Properties predicted by machine learning for possibly hypothetical materials (not simulated directly).

ML-r2SCAN+SOC predicts that rubidium lithium bismuth fluoride (RbLi₂BiF₆) (space group #148) has a valence-band spin-splitting constant of 0.0000 eV Å. ML-r2SCAN+SOC predicts that TlIF₄ (space group #15) has a valence-band spin-splitting constant of 0.0000 eV Å. ML-r2SCAN+SOC gives YSiHBrF₃ (space group #10) a valence-band spin-splitting constant of 0.0000 eV Å. ML-r2SCAN+SOC predicts that Cs₅RbMgTl₂I₁₀ (space group #2) has a valence-band spin-splitting constant of 0.0000 eV Å. ML-r2SCAN+SOC predicts that cesium rubidium beryllium oxide (Cs₂Rb₄Be₂O₅) (space group #33) has a valence-band spin-splitting constant of 0.0674 eV Å. ML-r2SCAN+SOC gives C₈H₈FNO₂ (space group #14) a valence-band spin-splitting constant of 0.0000 eV Å. ML-r2SCAN+SOC gives C₂H₆N₄AgO₄P (space group #15) a valence-band spin-splitting constant of 0.0000 eV Å. ML-r2SCAN+SOC predicts that Ba₂RuTeO₆ (space group #1) has a valence-band spin-splitting constant of 0.1337 eV Å. ML-r2SCAN+SOC predicts that Cs₂Mg₅(PO₄)₄ (space group #2) has a valence-band spin-splitting constant of 0.0000 eV Å. ML-r2SCAN+SOC gives cesium sodium zinc hydride (CsNaZnH₄) (space group #63) a valence-band spin-splitting constant of 0.0000 eV Å. ML-r2SCAN+SOC predicts that barium copper sulfide (Ba₅Cu₂S₆) (space group #1) has a valence-band spin-splitting constant of 0.0669 eV Å. ML-r2SCAN+SOC gives C₁₉H₁₆W₂O₂S (space group #2) a valence-band spin-splitting constant of 0.0000 eV Å. ML-r2SCAN+SOC predicts that BaGa2O4 (space group Imma) has a valence-band spin-splitting constant of 0.0000 eV Å. ML-r2SCAN+SOC predicts that Ba₂BiV₂O₇(NO₄) (space group #14) has a valence-band spin-splitting constant of 0.0000 eV Å. ML-r2SCAN+SOC gives C₁₀H₈Cl₂N₂S₂Ge (space group #15) a valence-band spin-splitting constant of 0.0000 eV Å. ML-r2SCAN+SOC gives RbKGeSe₂S (space group #12) a valence-band spin-splitting constant of 0.0000 eV Å.